Machine-learning estimates, not calculations

With ML-predicted r2SCAN+rVV10, we obtain for I-42d AgAlSe2(101) on R-3m CuFeO2(01-12) a W_sep of 1.26 J/m².

With ML-predicted r2SCAN+rVV10, we obtain for Pm-3m YbHg(111)/P6_3/mmc WSe2(0001) (remark: this method failed a lab check: work of separation) a W_sep of 0.97 J/m².